Machine-learning estimates, not calculations

Q: What does estimated r2SCAN+rVV10 give for P6<sub>3</sub>mc Ru<sub>7</sub>B<sub>3</sub>(10-10) on Pnnm Pd<sub>2</sub>B(010)?
A: The work of separation W<sub>sep</sub> is 4.08 J m-2.

Task: estimate the estimated r2SCAN+rVV10 result for I4<sub>1</sub>/amd Sn(101) on I-42d ZnCN<sub>2</sub>(110) (remark: this method failed a lab check: work of separation).
Answer: work of separation W<sub>sep</sub> 0.49 J m-2

Q: What does estimated r2SCAN+rVV10 give for Fd-3m MgAl<sub>2</sub>O<sub>4</sub>(110) on Pm-3m CsAu(100)?
A: The work of separation W<sub>sep</sub> is 0.75 J m-2.

Q: What does estimated r2SCAN+rVV10 give for Fm-3m Ir(111) on Pnma Sr<sub>3</sub>SiO(010) (remark: this method failed a lab check: work of separation)?
A: The work of separation W<sub>sep</sub> is 2.11 J m-2.

Task: estimate the estimated r2SCAN+rVV10 result for Pm-3m VTc(111) on P6<sub>3</sub>/mmc BN(0001) (remark: this method failed a lab check: work of separation).
Answer: work of separation W<sub>sep</sub> 0.65 J m-2

Q: What does estimated r2SCAN+rVV10 give for P4/mmm MnPt(101) on P6<sub>3</sub>/m PrBr<sub>3</sub>(11-20) (remark: this method failed a lab check: work of separation)?
A: The work of separation W<sub>sep</sub> is 0.4 J m-2.

Q: What does estimated r2SCAN+rVV10 give for I4/mmm ZrAl<sub>3</sub>(001) on Fm-3m ThP(100)?
A: The work of separation W<sub>sep</sub> is 2.28 J m-2.

Task: estimate the estimated r2SCAN+rVV10 result for I4/mmm In(101) on Pnma TlAgTe(001) (remark: this method failed a lab check: work of separation).
Answer: work of separation W<sub>sep</sub> 0.79 J m-2